These calculated values have been blurred a little, so none is exact

wurtzite GaN, single Ca atom replacing Ga and the Fe-on-Ga substitution side by side
functional: approximate HSE06
binding energy (positive if they attract) (Fermi level at the conduction band's bottom): -0.9 eV

ferroelectric orthorhombic HfO2, N replacing an O atom beside substitutional C on the O sublattice
functional: approximate HSE06
binding energy associated with C_O(+1) + N_O(-1) → C_O–N_O(0): 2.04 eV

α-Al2O3, C on Al's site next to C on O's site
functional: approximate HSE06
remark: a level of C_Al–C_O may be missing
binding energy associated with C_Al(+1) + C_O(+2) → C_Al–C_O(+3): 3.87 eV

rutile GeO2, substitutional fluorine on the oxygen sublattice next to nitrogen on the oxygen site
functional: approximate HSE06
binding energy with pair and constituents neutral: 2.6 eV

ZrO2, interstitial F in charge state -1, monoclinic
functional: approximate r2SCAN
remark: The lowest form's or the saddle's largest moves, in the smaller cell and then in HSE06, add up to over 0.8 Å, so HSE06's value is less sure
migration barrier (within the (1 0 0) plane): 1.65 eV

zinc-blende GaAs (F-43m), C_As-Se_As complex
functional: approximate HSE06
binding energy (positive if they attract) (Fermi level at the conduction band's bottom): 0.56 eV

alpha-quartz SiO2 (P3221), nearest-neighbour configuration of one H atom in an interstitial position and F on the O sublattice
functional: approximate HSE06
pair binding energy (F_O(+1) + H_i(+1) → F_O–H_i(+2)): -0.68 eV

hafnon, HfSiO4, missing Si atom
functional: approximate HSE06
remark: v_Si(+2) can rearrange into a lower defect; the host may rearrange around v_Si(+2); v_Si(0) can rearrange into a lower defect; v_Si can rearrange into a lower defect
transition level above valence band (+2/0): 0.7 eV

HfZrO4 (Pc), complex of fluorine replacing an oxygen atom and a hydrogen interstitial, an ordered alloy
functional: approximate HSE06
energy gain upon F_O(+1) + H_i(+1) → F_O–H_i(+2): -0.46 eV

fluorite CaF2, first-neighbour pair formed by Y at a site normally held by Ca and one La atom in place of a host Ca atom
functional: approximate HSE06
remark: the host may rearrange around La_Ca–Y_Ca(-1); the host may rearrange around Y_Ca(-1)
binding energy (positive if they attract) (La_Ca(0) + Y_Ca(-1) → La_Ca–Y_Ca(-1)): 1.29 eV

beta-Si3N4, interstitial O atom as a nearest neighbour of O substituting for N
functional: approximate HSE06
remark: the host may rearrange around O_N(0)
binding energy for all-neutral constituents: 3.73 eV

ZB InP, Be on In's site next to N on P's site
functional: approximate HSE06
equilibrium binding energy at the valence band's top: 0.36 eV

CoSi2 (Fm-3m), In_Co + V_Co complex, fluorite-type
functional: approximate r2SCAN
migration barrier (in all three dimensions): 3.26 eV

3C-GaP, Mg_Ga-Mg_Ga pair
functional: approximate HSE06
binding energy for Mg_Ga(-1) + Mg_Ga(-1) + h⁺ → Mg_Ga–Mg_Ga(-1): -0.06 eV

bixbyite Sc2O3, Zr atom occupying a Sc site paired with a vacancy on the O site
functional: approximate HSE06
transition level for -1/-2 relative to the VBM: 6.19 eV

monoclinic Ga2O3, oxygen interstitial beside an oxygen atom at an interstitial site
functional: approximate HSE06
binding energy evaluated at the host's own trapped hole's level: -0.23 eV